Values estimated by a neural network for materials that may not exist (not calculations)

Q: What does ML-r²SCAN give for Ba3Sr2Ga2 [C2/m]?
A: The mean imaginary part of the interband dielectric function from 800 to 2500 nm is 25.0.

Q: What does ML-r²SCAN give for the cobalt nickel boride CoNi₂B₆ [Immm]?
A: The mean imaginary part of the interband dielectric function from 800 to 2500 nm is 26.4.

Q: What does ML-r²SCAN give for intermetallic Ti₂Cu₄AuGa₃ [P4̄m2]?
A: The mean imaginary part of the interband dielectric function from 800 to 2500 nm is 37.3.

Task: estimate the ML-r²SCAN result for SbTe₂ [C2/m].
Answer: mean imaginary part of the interband dielectric function from 800 to 2500 nm 19.3

Task: estimate the ML-r²SCAN result for Ba₇InSi₈Au₈ [P6̄m2].
Answer: mean imaginary part of the interband dielectric function from 800 to 2500 nm 22.7

Task: estimate the ML-r²SCAN result for intermetallic Sr₃Zn₂ [C2/m].
Answer: mean imaginary part of the interband dielectric function from 800 to 2500 nm 33.7

Task: estimate the ML-r²SCAN result for intermetallic Mg₄IrPt₃ [P4/mmm].
Answer: mean imaginary part of the interband dielectric function from 800 to 2500 nm 44.4

Q: What does ML-r²SCAN give for intermetallic Y₃Au₂Zn₉ [Immm]?
A: The mean imaginary part of the interband dielectric function from 800 to 2500 nm is 49.3.

Q: What does ML-r²SCAN give for Rh5AuO4 [P4/mmm]?
A: The mean imaginary part of the interband dielectric function from 800 to 2500 nm is 35.4.

Task: estimate the ML-r²SCAN result for the silver chloride Ag₂Cl [P3̄m1].
Answer: mean imaginary part of the interband dielectric function from 800 to 2500 nm 0.1

Task: estimate the ML-r²SCAN result for Hf7As2P2 [Imm2].
Answer: mean imaginary part of the interband dielectric function from 800 to 2500 nm 30.7

Task: estimate the ML-r²SCAN result for intermetallic La₂Rh₄Zn₃ [Cmce].
Answer: mean imaginary part of the interband dielectric function from 800 to 2500 nm 39.8

Task: estimate the ML-r²SCAN result for Sr2La2Y6Mg2Al4Cu3 [P4/nmm].
Answer: mean imaginary part of the interband dielectric function from 800 to 2500 nm 35.3

Q: What does ML-r²SCAN give for AuGeV [Amm2]?
A: The mean imaginary part of the interband dielectric function from 800 to 2500 nm is 30.6.

Task: estimate the ML-r²SCAN result for the zirconium scandium sulfide Zr₉Sc₄S₁₉ [Cmce].
Answer: mean imaginary part of the interband dielectric function from 800 to 2500 nm 12.4

Task: estimate the ML-r²SCAN result for intermetallic Sc₅Ga₂ [Ibam].
Answer: mean imaginary part of the interband dielectric function from 800 to 2500 nm 31.5

Task: estimate the ML-r²SCAN result for intermetallic YNb₇V₁₇W₆ [P4/mmm].
Answer: mean imaginary part of the interband dielectric function from 800 to 2500 nm 43.3

Q: What does ML-r²SCAN give for Sc3Sn4Zn [R-3]?
A: The mean imaginary part of the interband dielectric function from 800 to 2500 nm is 45.0.

Task: estimate the ML-r²SCAN result for PdZn4Al2 [I4/mmm].
Answer: mean imaginary part of the interband dielectric function from 800 to 2500 nm 48.0

Q: What does ML-r²SCAN+rVV10 give for Sc₁₈Mn₅Fe₁₀Sn₂Sb [C2/m]?
A: The mean imaginary part of the interband dielectric function from 800 to 2500 nm is 33.0.

Task: estimate the ML-r²SCAN result for Ca2EuFe9P6 [F-43m].
Answer: mean imaginary part of the interband dielectric function from 800 to 2500 nm 30.1

Q: What does ML-r²SCAN give for intermetallic Pd₇Cu₄Sn [P3̄m1]?
A: The mean imaginary part of the interband dielectric function from 800 to 2500 nm is 38.0.

Task: estimate the ML-r²SCAN result for intermetallic SrCuZnAl₃ [P6̄m2].
Answer: mean imaginary part of the interband dielectric function from 800 to 2500 nm 33.0

Q: What does ML-r²SCAN give for intermetallic Ca₅Pd₂Sn [I4/mcm]?
A: The mean imaginary part of the interband dielectric function from 800 to 2500 nm is 27.7.

Task: estimate the ML-r²SCAN result for intermetallic Ni₅Sn₅Ir₆Pt₆ [P2/m].
Answer: mean imaginary part of the interband dielectric function from 800 to 2500 nm 52.7

Task: estimate the ML-r²SCAN result for Hf₂InGa₃Sn₆B₈ [P4/mmm].
Answer: mean imaginary part of the interband dielectric function from 800 to 2500 nm 58.8

Q: What does ML-r²SCAN give for intermetallic Zr₃Ca₃NiCu₂ [Ima2]?
A: The mean imaginary part of the interband dielectric function from 800 to 2500 nm is 37.5.

Q: What does ML-r²SCAN give for Ca3ScHf2N6 [P42/mnm]?
A: The mean imaginary part of the interband dielectric function from 800 to 2500 nm is 4.8.

Q: What does ML-r²SCAN give for the barium gold germanide Ba₂Au₃Ge [Fmmm]?
A: The mean imaginary part of the interband dielectric function from 800 to 2500 nm is 27.6.

Task: estimate the ML-r²SCAN result for Mn2Bi10Sb3Te7 [P-3m1].
Answer: mean imaginary part of the interband dielectric function from 800 to 2500 nm 37.2

Q: What does ML-r²SCAN give for Dy₅Y₅ZnInSe₈ [P3m1]?
A: The mean imaginary part of the interband dielectric function from 800 to 2500 nm is 24.4.

Q: What does ML-r²SCAN give for the silver aluminum germanide Ag₁₂Al₃Ge [P4/mmm]?
A: The mean imaginary part of the interband dielectric function from 800 to 2500 nm is 31.1.